Surrogate-model predictions

Q: What does surrogate r²SCAN+rVV10 give for the Ni$_3$N(0001)/RuGa$_2$(001) interface (remark: this method failed a lab check: work of separation)?
A: The work per unit area to separate the interface into two free surfaces is 4.41 J/m2.

Task: estimate the surrogate r²SCAN+rVV10 result for the MoSi$_2$(001)/ErMg(111) interface.
Answer: work per unit area to separate the interface into two free surfaces 3.33 J/m2